Surrogate-model predictions

formula  space group  system  theory  remark  transition level above valence band (-1/-3) [eV]
monoclinic HfO2  P21/c  Al on Hf's site next to Cd on Hf's site  ML-predicted HSE06 hybrid DFT  shallow levels aren't counted  1.78